* P63/mmc Ti2AlN(0001) on Fd-3m La2Hf2O7(110): ML-r2SCAN+rVV10 with HSE06 band edges (remark: this method failed a lab check) Schottky barrier height for electrons 1.75 eV